Estimated by a model fitted to DFT

CrN(100) [Fm3̄m] on top of AgAlS₂(101) [I4̄2d]
functional: ML-estimated r²SCAN+rVV10
work per unit area to separate the interface into two free surfaces: 1.36 J m⁻²

Ta₂Se(001) [P4/nmm] on top of CuAlTe₂(110) [I4̄2d]
functional: ML-estimated r²SCAN+rVV10
remark: this method failed a lab check: work of separation
work per unit area to separate the interface into two free surfaces: 0.28 J m⁻²

HgIn(101̄4) [R3̄m] on top of CaSe(100) [Fm3̄m]
functional: ML-estimated r²SCAN+rVV10
remark: this method failed a lab check: work of separation
work per unit area to separate the interface into two free surfaces: 0.53 J m⁻²

ZrRh₃(110) [Pm3̄m] on top of WTe₂(001) [Pmn2₁]
functional: ML-estimated r²SCAN+rVV10
work per unit area to separate the interface into two free surfaces: 1.77 J m⁻²

Fm-3m Au(110) on P-6m2 MoP(0001)
functional: ML-estimated r²SCAN+rVV10
work per unit area to separate the interface into two free surfaces: 3.48 J m⁻²

ThN(100) [Fm3̄m] on top of Y₃Ge₅(011) [Fdd2]
functional: ML-estimated r²SCAN+rVV10
work per unit area to separate the interface into two free surfaces: 1.79 J m⁻²

CdSe(110) [F4̄3m] on top of SrBi₂O₄(100) [C2/m]
functional: ML-estimated r²SCAN+rVV10
work per unit area to separate the interface into two free surfaces: 0.42 J m⁻²

ZrB₂(101̄1) [P6/mmm] on top of TaB₂(0001) [P6/mmm]
functional: ML-estimated r²SCAN+rVV10
work per unit area to separate the interface into two free surfaces: 4.51 J m⁻²

TaC(100) [Fm3̄m] on top of CaCO₃(213̄4) [R3̄c]
functional: ML-estimated r²SCAN+rVV10
remark: this method failed a lab check: work of separation
work per unit area to separate the interface into two free surfaces: 0.93 J m⁻²

ZrSi(001) [Cmcm] on top of PdAs₂(110) [Pa3̄]
functional: ML-estimated r²SCAN+rVV10
work per unit area to separate the interface into two free surfaces: 2.1 J m⁻²

Tc(101̄0) [P6₃/mmc] on top of Ta₄AlC₃(0001) [P6₃/mmc]
functional: ML-estimated r²SCAN+rVV10
work per unit area to separate the interface into two free surfaces: 5.4 J m⁻²

HoRh(111) [Pm3̄m] on top of Ni₃S₂(101̄1) [R32]
functional: ML-estimated r²SCAN+rVV10
work per unit area to separate the interface into two free surfaces: 2.53 J m⁻²